These calculated values have been blurred a little, so none is exact

When Sn migration by the interstitial mechanism in BN [P63/mmc] (hexagonal, charge 0, unpaired electrons: 2) is calculated with approximate r2SCAN, the migration barrier (within the (0 0 1) plane) is 0.22 eV.
We ran approximate r2SCAN on diffusion of interstitial O in fcc Al [Fm$\bar{3}$m] and found that its migration barrier (in all three dimensions) is 1.62 eV.
When diffusion of interstitial Mo in zinc-blende CdTe [F$\bar{4}$3m] (q=+1, unpaired electrons: 5) is calculated with approximate r2SCAN, the migration barrier (in all three dimensions) is 0.39 eV.
We ran approximate r2SCAN on S migration by the vacancy mechanism in BAs [F-43m] (zinc-blende, on As's site, paired with a vacancy of As, charge 0) (remark: In r2SCAN the search met a form with two or more host atoms on other elements' sites, 4.0 eV under the path's top; The program warned of excitonic_instability at the lowest form or on the highest hop, so an electronic state may not be the lowest; At the highest saddle the closed shell isn't the lowest electronic state) and found that its migration barrier (in all three dimensions) is 7.04 eV.
We ran approximate r2SCAN on diffusion of interstitial Ag in wurtzite AlN [P6$_{3}$mc] (q=+1) and found that its migration barrier (within the (0 0 1) plane) is 0.87 eV.
When Cu migration by the interstitial mechanism in SiC [P63mc] (4H, charge +1) is calculated with approximate r2SCAN, the migration barrier (in all three dimensions) is 2 eV.
When migration of the O$_\text{F}$–Va$_\text{F}$ pair in orthorhombic YF$_{3}$ [Pnma] (q=0) is calculated with approximate HSE06, the migration barrier (in all three dimensions) is 0.28 eV.
When C migration by the vacancy mechanism in HfO2 [Pca21] (polar orthorhombic, on O's site, paired with a vacancy of O, charge 0) is calculated with approximate HSE06, the migration barrier (along [0 0 1]) is 1.53 eV.
We ran approximate r2SCAN on migration of the Cl$_\text{S}$–Va$_\text{S}$ pair in zinc-blende ZnS [F$\bar{4}$3m] (q=+1) and found that its migration barrier (in all three dimensions) is 3.09 eV.
We ran approximate r2SCAN on diffusion of interstitial B in wurtzite BeO [P6$_{3}$mc] (q=+3) (remark: r2SCAN's barrier changed by +0.32 eV from the smaller supercell to the larger, so it may not be converged in the cell's size) and found that its migration barrier (in all three dimensions) is 2.07 eV.
We ran approximate r2SCAN on migration of the In$_\text{Ti}$–Va$_\text{Ti}$ pair in hcp Ti [P6$_{3}$/mmc] and found that its migration barrier (within the (0 0 1) plane) is 0.7 eV.
When diffusion of interstitial N in hexagonal La$_{2}$O$_{3}$ [P$\bar{3}$m1] (q=+3) is calculated with approximate r2SCAN, the migration barrier (within the (0 0 1) plane) is 0.28 eV.
We ran approximate r2SCAN on Ta migration by the interstitial mechanism in TiO2 [P42/mnm] (rutile, charge +5) (remark: r2SCAN's barrier changed by -0.34 eV from the smaller supercell to the larger, so it may not be converged in the cell's size; In r2SCAN another form that isn't compact lies up to 0.2 eV below the one that the barrier counts from) and found that its migration barrier (within the (0 0 1) plane) is 1.21 eV.
We ran approximate r2SCAN on In migration by the vacancy mechanism in ZnSe [F-43m] (zinc-blende, on Zn's site, paired with a vacancy of Zn, charge -1) and found that its migration barrier (in all three dimensions) is 1.44 eV.
When diffusion of interstitial Ag in bixbyite Sc$_{2}$O$_{3}$ [Ia$\bar{3}$] (q=+1) is calculated with approximate r2SCAN, the migration barrier (in all three dimensions) is 1.76 eV.
When diffusion of interstitial Na in wurtzite ZnO [P6$_{3}$mc] (q=+1) is calculated with approximate r2SCAN, the migration barrier (within the (0 0 1) plane) is 1.02 eV.
We ran approximate HSE06 on Ti migration by the interstitial mechanism in Ga2O3 [C2/m] (β-phase, charge +2) (remark: In r2SCAN a form with the displaced host atom further from the guest, or the host further rearranged, lies up to 0.2 eV below the lowest compact form; In r2SCAN, at the highest saddle, a mostly filled level lies 0.21 eV above the host's conduction edge, so with that method's gap the defect may not hold this charge there; The program warned of excitonic_instability at the lowest form or on the highest hop, so an electronic state may not be the lowest; At the highest saddle the closed shell isn't the lowest electronic state) and found that its migration barrier (along [0 0 1]) is 1.79 eV.
When Pt migration by the interstitial mechanism in Ge [Fd-3m] (diamond-cubic, charge 0) is calculated with approximate HSE06, the migration barrier (in all three dimensions) is 0.35 eV.
We ran approximate r2SCAN on diffusion of interstitial B in zinc-blende ZnTe [F$\bar{4}$3m] (q=+1) and found that its migration barrier (in all three dimensions) is 0.25 eV.
When C migration by the interstitial mechanism in Ir [Fm-3m] (fcc) is calculated with approximate r2SCAN, the migration barrier (in all three dimensions) is 1.93 eV.
We ran approximate r2SCAN on diffusion of interstitial H in fcc Cu [Fm$\bar{3}$m] and found that its migration barrier (in all three dimensions) is 0.1 eV.
When diffusion of interstitial H in ordered crystalline InGaZnO$_{4}$ [P2/m] (q=+1) is calculated with approximate r2SCAN, the migration barrier (along [0 1 0]) is 0.36 eV.
We ran approximate HSE06 on migration of the Cu$_\text{Ca}$–Va$_\text{Ca}$ pair in fluorite-type CaF$_{2}$ [Fm$\bar{3}$m] (q=-2, unpaired electrons: 1) and found that its migration barrier (in all three dimensions) is 1.93 eV.
When diffusion of interstitial Al in bixbyite Y$_{2}$O$_{3}$ [Ia$\bar{3}$] (q=+3) is calculated with approximate r2SCAN, the migration barrier (in all three dimensions) is 1.6 eV.